Estimates, from a fitted model

# ML-estimated volume per atom [Å^3]
RhS6F3 (R-3c), 19.39
Rb0.3In0.7IO2F2, 16.99
Ni2Ge, 11.61
Sr2V2Fe2P4O, 16.61
CoWH2SO7, 11.16
Pr0.25Gd0.75C2Ru3, 13.28
V29H22Cl2N4O, 8.86
HKMnO10P3, 13.07
CaCu2TeO12, 15.72
Li2BeP2PbS8, 20.8
Br3Co(CO)6 (P-31m), 19.15
LiTi2Au, 15.97
Ce4C2I5, 32.0
H9SIN3Br2 (C2/c, monoclinic), 14.22
CeIrS, 20.0
Ti2InFe3Hg9N4, 16.84